Output of a DFT surrogate for possibly hypothetical materials (not calculations).

ML-r²SCAN+rVV10 with HSE06 band edges run on WSe₂ monolayer/RhTe₂ interface (remark: this method failed a lab check) finished: ΦBn = 1.26 eV
ML-DFT (r2SCAN) run on largely disordered TiBa on a-Al₂O₃ (remark: a learned potential made the glass; this method failed a lab check) finished: effective metal work function = 3.12 eV
ML-DFT (r2SCAN) run on hexagonal HfBe₄CaO₇ (P6₃mc, no. 186), Va_O⁰, oxygen chemical potential at its upper limit finished: E_f = 7.40 eV
ML-r²SCAN+rVV10 run on (011)-oriented orthorhombic PbCsI₃ surface (Cmcm, no. 63), from the bulk band edges finished: ionization energy = 6.16 eV
ML-hybrid DFT (HSE06) run on orthorhombic Sr₇GeN₆ (Pbcn, no. 60), S_N (remark: further charges may be stable) finished: (+/0) level relative to the valence band maximum = 2.21 eV
ML-r²SCAN+rVV10 run on amorphous HfGeOx (Hf:Ge = 91:9) (remark: a learned potential made the glass) finished: gravimetric density = 9.05 g cm⁻³
ML-r²SCAN+rVV10 run on monolayer SnO on Rh(111) finished: unrelaxed work of adhesion = 2.33 J m-2
ML-r²SCAN+rVV10 run on monoclinic BeHg₂S₃ (Pc, no. 7) finished: estimated band-gap energy = 1.15 eV
ML-DFT (r2SCAN) run on triclinic ScTl₃Si₁₀Ni₁₄Au₆ (P1, no. 1) finished: estimated band-gap energy = 0.00 eV
ML-DFT (r2SCAN) run on orthorhombic VBaS₃ finished: CBM effective mass = 3.8 m0
ML-r²SCAN, from the Fermi surface run on CsHf4Te8 (C2/m) finished: ⟨ħω_p⟩ = 2.12 eV
ML-r²SCAN+rVV10 run on monolayer GeS on NiSi2(111) finished: unrelaxed work of adhesion = 1.08 J m-2
ML-DFT (r2SCAN) run on tetragonal In₂Ti₂Mg₂NO (P4mm, no. 99) finished: estimated band-gap energy = 0.00 eV
ML-DFT (r2SCAN) run on WTa on a-Al₂O₃ (remark: a learned potential made the glass) finished: unrelaxed W_sep = 2.93 J m-2
ML-DFT (r2SCAN) run on monoclinic ZrIr₅ (C2/m, no. 12) finished: modulus of rigidity = 165 GPa
ML-RPBE run on (101)-oriented orthorhombic PtLuGe surface (Pnma, no. 62) finished: RPBE-calculated adsorption energy E_ads for CO = -1.00 eV
ML-r²SCAN with HSE06 band edges run on cubic Bi₁₃O₂₀ (I23, no. 197), As_Bi, growth conditions giving the lowest defect formation energy (remark: further charges may be stable) finished: formation energy with the Fermi level at midgap = 0.74 eV
ML-hybrid DFT (HSE06) run on monoclinic SnCu₂As₂O₈ (P2₁/c, no. 14) finished: high-frequency dielectric constant = 3.60
ML-r²SCAN+rVV10 run on PbI₂ monolayer/VTe₂ interface finished: unrelaxed work of adhesion = 0.20 J m-2
ML-hybrid DFT (HSE06) run on orthorhombic ZnSrO₂ (Pnma, no. 62), N_O (remark: further charges may be stable) finished: (+/0) level relative to the valence band maximum = 0.72 eV
an ML model of a dielectric-dependent hybrid+SOC run on NaSb₀.₂₅Ta₀.₇₅O₃/KNb₀.₂₅Ta₀.₇₅O₃ heterostructure, strained to BiScO₃ (001) (remark: this method failed a lab check) finished: CBO (KTa₀.₇₅Nb₀.₂₅O₃ relative to NaTa₀.₇₅Sb₀.₂₅O₃) = -0.64 eV
ML-DFT (r2SCAN) run on monoclinic Rh₂AgZn₃Mn₃ (Cm, no. 8) finished: estimated band-gap energy = 0.00 eV
ML-DFT (r2SCAN) run on monoclinic Ge₂Si₂O₇ (P2₁, no. 4) finished: formation energy from the elements = -2.33 eV/atom
ML-hybrid DFT (HSE06) run on (110)-oriented cubic RuZr₂Sb₂ surface (F-43m, no. 216), from the bulk band edges finished: ionization energy = 4.17 eV